A fitted model's guesses (not calculations)

Ag1 Pd6 Sb1 (P4/mmm, tetragonal); ML-DFT-r2SCAN; room-temperature resistivity 18 uOhm cm
MgZr2N (R-3m); ML-DFT-PBEsol; room-temperature resistivity 42 uOhm cm